These calculated values have been blurred a little, so none is exact

Crystal, Space group, System, Method, Remark, Result
α-Al2O3, R-3c, complex of Zn on the Al sublattice and Ca on the Al sublattice at nearest-neighbour separation, approximate HSE06, -, transition level above valence band (0/-1) 1.26 eV
LiTaO3, R3c, "diffusing W interstitials in charge state +6, rhombohedral", approximate HSE06, "In r2SCAN a form with the displaced host atom further from the guest, or the host further rearranged, lies up to 0.2 eV below the lowest compact form; In r2SCAN the search met a form with two or more host atoms on other elements' sites, 3.4 eV under the path's top; The lowest form's or the saddle's largest moves, in the smaller cell and then in HSE06, add up to over 0.8 Å, so HSE06's value is less sure", migration energy (in all three dimensions) 4.47 eV
α-quartz SiO2, -, nearest-neighbour configuration of substitutional F on the O site and interstitial F, approximate HSE06, F_i can rearrange into a lower defect, binding energy when E_F lies at the conduction band's bottom -0.6 eV
monoclinic HfO2, P21/c, Ti_Hf substitution, approximate HSE06, -, energy of the +1/0 transition above the valence band top -0.25 eV
diamond cubic Si, -, nearest-neighbour pair of Al on the Si sublattice and one Au atom in place of a host Si atom, approximate HSE06, -, binding energy (positive if they attract) (Al_Si(-1) + Au_Si(0) → Al_Si–Au_Si(-1)) 0.96 eV
GaP, F-43m, "carbon migration by the interstitial mechanism, zinc-blende, charge 0", approximate r2SCAN, -, migration barrier (in all three dimensions) 0.84 eV
C, Fd-3m, "migration of interstitial Ag, diamond-cubic, charge +1", approximate HSE06, -, kinetic barrier to long-range diffusion (in all three dimensions) 3.49 eV
GaN, P63mc, "migration of interstitial Mn, wurtzite, charge +2, unpaired electrons: 5", approximate r2SCAN, -, long-range migration barrier (within the (0 0 1) plane) 1.62 eV
rutile TiO2, -, Na interstitial in the +1 charge state, approximate HSE06, -, rate-limiting migration barrier (along [0 0 1]) 0.54 eV
bixbyite Y2O3, -, Ag interstitial in the +1 charge state, approximate HSE06, -, energy barrier for diffusion (excluding formation) (in all three dimensions) 0.33 eV
Si2N2O, Cmc21, "Al migration by the interstitial mechanism, orthorhombic, charge +1", approximate r2SCAN, -, long-range migration barrier (along [0 0 1]) 0.56 eV
wurtzite AlN, -, H at an interstitial site with O occupying one N site as its nearest neighbour, approximate HSE06, -, CBM-referenced depth of ε(+2/0) 3.07 eV